All results below come from a machine-learned surrogate that estimates what the named method would give; none is a calculation or measurement. Some random noise has been added.

For a vacancy of As next to Bi on As's site in cubic BAs (F-43m), ML-HSE06 gives the binding energy (neutral pair from neutral constituents, > 0 is attractive) as 0.1 eV.
Next is S on O's site next to Ta on Be's site in wurtzite BeO (P63mc), where ML-HSE06 puts the binding energy of the complex (positive if bound) for neutral pair from neutral constituents at -0.3 eV.
Within the ML-HSE06 approximation, the neutral-state binding energy for tungsten disulfide monolayer containing P occupying one S site and the Si-on-S substitution as nearest neighbours takes the value 1.2 eV.
If ML-HSE06 is used for a substitutional strontium impurity complexed with silver in an interstitial position in diamond (carbon), the resulting binding energy (positive = bound) for neutral defects is 5.05 eV.
The table lists the ML-HSE06 binding energy of the complex (neutral pair from neutral constituents, positive = bound) for the P vacancy next to an interstitial B atom in GaP as 4.3 eV.
In this work, the E$_b$ for neutral defects (energy released on pairing) for an interstitial gold atom paired with arsenic at the oxygen position in B1 MgO at the ML-HSE06 level is about 2.43 eV.
We consider a pair made of a bromine atom occupying an oxygen lattice site and a cadmium atom occupying a strontium lattice site (Br_O–Cd_Sr) in tetragonal TiSrO3, for which the ML-HSE06 complex binding energy (neutral defects, energy cost of separating the pair) is 1.7 eV.
Here the pairing energy (neutral defects, positive if bound) for the Zn_La–Zr_i pair in A-La2O3 is given by ML-HSE06 as 5.5 eV.
We consider an added Li atom on top of the layer next to one Co atom adsorbed on the sheet in molybdenum diselenide monolayer (remark: all defects neutral), for which the ML-HSE06 defect-pair binding energy is about 1.35 eV.
The value we adopt for the ML-HSE06 binding energy of the complex for neutral pair from neutral constituents (isolated defects minus complex) of a vacancy of In next to Hf on In's site in bixbyite In2O3 (Ia-3) is 1.50 eV.
Next is the (Nb_Ge–S_i) defect complex in α-quartz germanium oxide (P3_121, #152), where ML-HSE06 puts the E_bind (energy released on pairing) for neutral defects at 3.5 eV.
Checked the ML-HSE06 Eb (neutral defects, energy cost of separating the pair) for the Sc(i)-Zr(i) associate in indium monophosphide and got about 0.16 eV.
If you need the binding energy E_b for neutral defects (energy released on pairing) for the complex formed by a Si dopant on a S site and a Ga dopant on a Zn site (Si(S)–Ga(Zn)) in zinc-blende ZnS, ML-HSE06 gives 3.3 eV.
For the pair binding energy (> 0 is attractive) for neutral pair from neutral constituents for Pd_Zr-C_O in monoclinic zirconia, the ML-HSE06 value is about 4.0 eV.
For the vacancy-gold pair ($\mathrm{V_{As}}$–$\mathrm{Au_{i}}$) in zinc-blende aluminum arsenide (F-43m), ML-HSE06 gives the E$_{b}$ (neutral pair from neutral constituents, positive = bound) as about 4.05 eV.
